| formula | space group | case | method | remark | result |
|---|---|---|---|---|---|
| Ca3AgSi3 | C2/m | - | ML-r²SCAN | - | lowest free-carrier plasma energy 1.5 eV |
| WPd4 | I4/m | - | ML-r²SCAN | - | stiffness matrix element C11 327 GPa |
| SrLa2Pt4Ge4 | Immm | - | ML-r²SCAN | - | dip position in the reflection spectrum 470 nm |
| InIrF4 | P2 | - | ML-r²SCAN+U | - | splitting between the top valence band and the next same-spin band 0.10 eV |
| NbCoSn | F-43m | - | ML-r²SCAN | - | net spin moment 0.00 μB per atom |
| non-crystalline Li52.9Al10.8O23.6N12.7 | - | - | ML-r²SCAN with HSE06's shift | a learned potential made the glass; this method failed a lab check | refractive index (633 nm) 1.79 |
| Sc2RhIn | P4/mmm | - | ML-r²SCAN | - | incompressibility K 94 GPa |
| Rb2Na3TlBr6 | C2/m | - | ML-r²SCAN+rVV10 | - | density-of-states mass md* for holes 5 m_e |
| C2H4O6P2Ir2 | P21/c | - | ML-r²SCAN+rVV10 shifted to the HSE06 gap | - | refractive index n (λ → ∞) 2.0 |
| Ca2NbReO6 | P21/c | - | ML-PBEsol+U | - | highest polar longitudinal optical phonon frequency 739 cm⁻¹ |
| Ca2Sc3Si4Ag10Ir | Cm | - | ML-r²SCAN | - | ρ0λ along the best axis 20 ×10⁻¹⁶ Ω m² |
| Tl3Co3AgRhO8 | P-1 | - | ML-r²SCAN+U | - | frequency of the highest longitudinal optical (LO) mode at the Γ point 710 cm⁻¹ |
| Ca3PdSi3 | Cmcm | - | ML-r²SCAN | - | stiffness matrix element C44 44 GPa |
| Be4Se3S | Pmn21 | Se-site As | ML-r²SCAN, against HSE06's band edges | - | depth of the defect's deepest level from the nearer band edge 1.2 eV |
| Y3Mg2Sn | F-43m | - | ML-r²SCAN | - | Im ε_inter at ħω = 5 eV 5.7 |
| SrCdSiTe4 | Ama2 | - | ML-r²SCAN+rVV10 | - | crystallographic density Dx 5.1 g cm⁻³ |
| SrLaFeWO6 | P1 | - | ML-r²SCAN+U and HSE06 | - | k²_max (thickness-shear mode) 0 % |
| B6H15Br3N3Sc | P21/m | - | ML-r²SCAN+rVV10 | - | energy separation to the next conduction band 0.0 eV |
| Li7BiSe2 | C2/m | - | ML-r²SCAN | - | phonon free energy at 100 K 40 meV/atom |
| K2ZrAs2O6 | P-3m1 | - | ML-r²SCAN | - | conduction-band density-of-states effective mass 2.5 m_e |
| K6Fe2O5 | Cm | - | ML-HSE06 | - | estimated band gap including spin-orbit coupling 2.8 eV |
| CsCa3InTe4 | P4/nmm | - | ML-r²SCAN | - | cohesive energy 3.5 eV per atom |
| MoBeP2 | Pnma | - | ML-r²SCAN | - | CIE L* 72 |
| Ca4ZrAg3 | P4/mmm | - | ML-r²SCAN | - | stiffness matrix element C12 26 GPa |
| film of tetragonal HfO2 (001) on InS (010) | - | - | ML-r²SCAN+rVV10 with HSE06 band edges | - | Ec(HfO2) - Ec(InS) 1.6 eV |
| La10Ga3Cu2 | Cmcm | - | ML-r²SCAN | - | width of the hyperbolic region 0.00 eV |
| Zr3Ir/Si (100) | - | - | ML-r²SCAN with HSE06 band edges | this method failed a lab check | p-type Schottky barrier 0.9 eV |
| Cu5In | Cmmm | - | ML-r²SCAN | - | RMS Fermi velocity 11 ×10⁵ m/s |
| Tb3AlP10S22 | P2/m | - | ML-r²SCAN+rVV10 | - | energy separation to the next conduction band 0.0 eV |
| GdS2Cl2 | P-1 | - | ML-r²SCAN+rVV10 | - | cohesive energy 4.4 eV per atom |
| Ag2RuF6 | P42/mnm | - | ML-r²SCAN | - | phonon free energy at 200 K 20 meV/atom |
| Sr2Ce4Pr2Rh4O19 | P3121 | - | ML-r²SCAN | - | incompressibility K 168 GPa |